Estimates, from a fitted model

Columns: ML-estimated Young's modulus [gigapascals]; ML-estimated energy of formation [eV per atom]; ML-estimated volume per atom [Å³]
Pd₀.₀₅Ni₀.₉₅Mg is 104, -0.19, 14.53
Zr₁.₄Ni₂Sn₁.₆ is 182, -0.63, 17.04
Sc₆FeGa₂ is 108, -0.47, 20.4
Zr5Al1.84Zn1.16 (P63/mcm) is 157, -0.41, 20.2
Ho₃CoC₃ is 172, -0.58, 15.47
Ti₃AlBN is 319, -1.1, 12.29
Mn₃RhP₀.₀₇₅N₀.₆₇₅ is 210, -0.37, 12.36
C2Pt is 244, 0.34, 11.32
C3Nb4Tl is 282, -0.58, 13.55
NaH11B3N is 17.7, -0.23, 9.33
Zr₃Co₄Sb₄ is 195, -0.65, 18.20
LaCo₂PN is 207, -0.9, 14.06
BaGd₂O₇Sc₂ is 195, -3.8, 13.94
FeICr2O8 is 102, -1.5, 13.00
Os₀.₇Zn₀.₃ is 309, 0.06, 14.16
Ti2Ga2O7 is 180, -2.8, 11.57
Ti₀.₆₅Ta₀.₁₁V₀.₂₄C₀.₃Ir₀.₇ is 317, -0.8, 13.47
Ca0.3La0.7 (Im-3m) is 29.7, -0.04, 40.7
CeB₂Ir₂Ga is 201, -0.70, 14.36
MnPt₃C is 194, -0.19, 13.51
Ti₀.₅₄Ta₀.₂₂V₀.₂₃₀₄Zr₀.₀₀₉₆C is 481, -0.8, 10.29
Dy₀.₉₇Co₀.₀₃ is 56, -0.05, 30.8
Fe₀.₉₈Ni₀.₀₂ is 200, 0.01, 11.79
Bi₂W₅ is 149, 0.31, 18.94
Ni0.15Cu0.85 is 150, -0.01, 11.67
Ta0.066V0.264O0.45Al0.22 is 257, -2.5, 10.55
Nb₀.₇Fe₂.₃ is 222, -0.09, 12.82
TcMn is 253, -0.05, 13.21
TiMo₅ is 272, -0.10, 15.60
Er₂MgSi₂ is 154, -0.74, 20.9
LaAlSeO₆ is 168, -2.5, 12.29
Zr₂Cu₂Pb₃S₉ is 59, -1.0, 22.2